| Compound | Space group | Case | Method | Result |
|---|---|---|---|---|
| Sc6Zr2O | C2/m | (31-1) surface | ML-RPBE | ΔE_N (RPBE) -3.45 eV |
| La3Ca3Cu | Cmcm | (010) surface | ML-RPBE | RPBE-calculated adsorption energy E_ads for CO -2.21 eV |
| Hf3Zr21IrRu7C24 | C2/m | (20-1) surface | ML-r²SCAN | fluorine adsorption energy calculated with the r²SCAN functional -1.58 eV |
| palladium boride PdB | Cmcm | (010) slab | an ML model of the study of adsorption in HSE06+D4 (starting from r²SCAN's structures) | HSE06-D4 adsorption energy of CO -0.95 eV |
| Sr-Ca-Pd-Zn compound SrCaPdZn | R3m | (10-11) slab | an ML model of the study of adsorption in HSE06 (starting from r²SCAN's structures) | sulfur adsorption energy calculated with the HSE06 hybrid functional -2.50 eV |
| titanium nitride Ti4N3 | C2/m | (201) slab | an ML model of the study of adsorption in HSE06+D4 (starting from r²SCAN's structures) | adsorption energy of chlorine from HSE06 with the D4 dispersion correction -2.90 eV |
| Ba-Sr-Ca compound Ba12SrCa6 | R-3 | (10-11) slab | ML-BEEF-vdW, on RPBE's structures | adsorption energy ΔE_ads of CO calculated with the BEEF-vdW functional -1.34 eV |
| Pd-Pt compound PdPt | P4/nmm | (210) slab | ML-r²SCAN | ΔE_NH3* (r2SCAN) -1.17 eV |
| titanium tantalum carbide TiTa3C | Pmn21 | (010) slab | ML-BEEF-vdW, on RPBE's structures | BEEF-vdW nitrogen adsorption energy E_ads -2.62 eV |
| lanthanum ruthenium boride LaRu4B4 | P42/n | (001) slab | ML-RPBE | RPBE-calculated adsorption energy E_ads for CH3 0.27 eV |
| Zr2Pd3Al5 | Cmc21 | (010) surface | ML-r²SCAN | fluorine adsorption energy calculated with the r²SCAN functional -2.26 eV |
| Sr4ZnCu3Ni4Ge8 | I-4m2 | (100) surface | ML-r²SCAN | hydrogen adsorption energy calculated with the r²SCAN functional -0.42 eV |
| MnNb2O3 | P4/mmm | (111) surface | ML-r²SCAN | hydrogen adsorption energy calculated with the r²SCAN functional -0.85 eV |
| HfNbC2 | C2/m | (31-1) surface | ML-RPBE | ΔE_O (RPBE) 0.13 eV |
| (201) Ni2BiSb9S12N2 surface | Pmmm | - | ML-RPBE | RPBE-calculated adsorption energy E_ads for HCOO -0.66 eV |
| potassium manganese oxide K3MnO4 | P213 | (201) slab | an ML model of the study of adsorption in HSE06+D4 (starting from r²SCAN's structures) | adsorption energy of oxygen from HSE06 with the D4 dispersion correction 2.30 eV |